Neural-network predictions (not simulated directly)

We ran ML-hybrid DFT (HSE06) on the (110) surface of FeY2S4 [Fd-3m] (from the bulk band edges) and found that its electron affinity (EA) is 3.86 eV. When the (101) surface of ZrSeO₅ [C2/c] (from the bulk band edges) is calculated with ML-DFT (r2SCAN), the electron affinity (EA) is 5.02 eV.